Surrogate-model predictions

formula; symmetry; case; method; remark; result
α-Al2O3; -; Sb-H pair (Sb_{Al}–H_{i}); ML-HSE06 hybrid DFT; shallow levels aren't counted; (3+/+) charge transition level above the VBM 3.64 eV
Hf1 O2; Pca21, orthorhombic; Be-Si pair (Be_{Hf}–Si_{Hf}); surrogate HSE06 hybrid DFT; shallow levels aren't counted; (0/2−) charge transition level above the VBM 1.65 eV
monoclinic ZrO2; P21/c, monoclinic; Mg-W pair (Mg_{Zr}–W_{Zr}); surrogate HSE06 hybrid DFT; shallow levels aren't counted; acceptor ionization energy (0/−) 3.4 eV
4H-SiC; -; Sn-Zn pair (Sn_{Si}–Zn_{C}); estimated HSE06 hybrid DFT; shallow levels aren't counted; (2+/+) charge transition level above the VBM 0.12 eV
low quartz (SiO2); -; F substitutional on O adjacent to a vanadium interstitial; ML-HSE06 hybrid DFT; shallow levels aren't counted; (2+/+) charge transition level above the VBM 2.59 eV
h-BN; -; Se-O pair (Se_{N}–O_{i}); ML-HSE06 hybrid DFT; shallow levels aren't counted; acceptor ionization energy (0/−) 2.03 eV
cubic Y2O3; Ia-3, cubic; Be-Nb pair (Be_{Y}–Nb_{Y}); estimated HSE06 hybrid DFT; shallow levels aren't counted; (2+/+) charge transition level above the VBM 0.78 eV